Surrogate-model predictions

According to ML-estimated r²SCAN+rVV10, Fm-3m HfC(100) on Fm-3m Ca(110) has an ideal work of separation (W_sep) of 1.34 J/m^2. At the ML-estimated r²SCAN+rVV10 level, Ag(111) on top of shcherbinaite-type V2O5(001) (remark: this method failed a lab check: a work of adhesion's change between two substrates) shows a separation work of 0.82 J/m^2.